Estimated by a model fitted to DFT

Pm-3m KMgF3(100) on P-62m SrP(10-10) was studied in ML-r²SCAN+rVV10, where its work of separation W_sep equals 0.8 J/m2.
cubic FeNi₃(110)/hexagonal ThNi₂(0001) was studied in ML-r²SCAN+rVV10, where its work of separation W_sep equals 4.9 J/m2.